Formula, Space group, System, Method, Remark, Result
Nb3Ta3O14F2, "P2_1/m, #11", -, ML-r²SCAN and r²SCAN+rVV10, -, static dielectric constant 46.4
IrBa3O6, "C2/m, #12", (001) slab, ML-r2SCAN, -, surface energy 0.72 J/m²
CaGe3Te4, "Pm, #6", -, ML-r2SCAN, -, formation energy -0.45 eV per atom
Pd2Ag4Ni2Zn4CaBa2, "I4/mmm, #139", -, ML-r2SCAN, -, formation energy -0.28 eV per atom
monolayer MoSSe (Se side down) on WSi2(110), -, -, ML-r²SCAN+rVV10, -, unrelaxed work of separation 0.83 J/m²
Al6AuBa, "P4/mmm, #123", (001) slab, an ML model of the study of adsorption in HSE06 (starting from r²SCAN+rVV10's structures), -, adsorption energy of C by HSE06 3.02 eV
film of PtW on a-HfO2, -, -, ML-r2SCAN, a learned potential made the glass, unrelaxed work of separation 2.36 J/m²
Ta3S7F, "Cmmm, #65", "(010) slab, from the bulk band edges", ML-HSE06, -, ionization energy 6.49 eV
Ge42Te48Se10 glass (at.%), -, -, an ML model of a learned potential, -, density 5.24 g/cm³
In0.125Al0.1875Ga0.6875As–GaAsSb (Sb fraction 0.125) heterointerface (substrate: GaSb(001)), -, -, ML-HSE06 + SOC, this method failed a lab check, hole barrier from the first layer into the second -0.20 eV
CoAgS2, "Pna2_1, #33", (010) slab, ML-r2SCAN, -, surface energy 0.48 J/m²
GaZn8LiSe2S8, "P2_1, #4", -, ML-r2SCAN, -, electronic permittivity by r2SCAN 5.42